# Learned estimates of DFT results for known or invented materials

ML-r2SCAN meta-GGA run on LaY6HfCoCS5 [P-3m1] finished: lowest plasmon = 15.5 eV
ML-r²SCAN+U shifted to the HSE06 gap run on Na2SiS4 [P21/c] finished: birefringence at 589 nm = 0.152
ML-DFT (PBEsol) run on Co3FeKGe12 [P42/m] finished: volume = 16.9 Å³ per atom
ML-r²SCAN + SOC run on ZnSr2SbP [Cmc21] finished: valence spin splitting coefficient α = 0.3934 eV Å
ML-r²SCAN+rVV10 run on C6H6ZnNO2 [P21/m] finished: predicted least direct gap = 3.71 eV
ML-r²SCAN+rVV10 and r²SCAN run on ordered Sn0.5Ge0.5S2 [P-42c] finished: largest shear thickness coupling k2 = 1.3 %
ML-r2SCAN meta-GGA run on Pd4Co4In3Zn4 [P-43n] finished: spin polarisation at Fermi level = -10 %
ML-r2SCAN meta-GGA run on FeCoRh4 [P4/mmm] finished: resistivity times mean free path = 7.3 ×10⁻¹⁶ Ω m²
ML-r²SCAN+rVV10 run on K2FeS2 [Ibam], at 300 K finished: heat capacity weighted anharmonic linewidth percent of frequency = 2.80
ML-r2SCAN meta-GGA run on AgPd2HfLi2 [P4/mmm] finished: states at the Fermi level = 0.396 per eV per atom
ML-r2SCAN meta-GGA run on Zr5BSb2 [I4/mcm] finished: lowest plasma frequency = 1.93 eV
ML-r²SCAN+rVV10 shifted to the HSE06 gap run on Cd7TlCl7F8 [Immm] finished: efficiency of an ideal solar cell 0.5 μm thick by direct absorption = 0.0 %
ML-r2SCAN meta-GGA run on CeSr3Si3N8 [P-1] finished: magnetic moment = 0.000 μB per atom
ML-r²SCAN+rVV10 and r²SCAN run on ordered MgTe0.5S0.5 [Cm] finished: hole polaron mass = 1.14 m_e
ML-r²SCAN shifted to the HSE06 gap run on YAuSn [F-43m] finished: efficiency of an ideal solar cell 0.5 μm thick by direct absorption = 1.0 %
ML-r²SCAN+U run on MnPtTeO6 [P-31c] finished: electron density of states mass = 3.7 m_e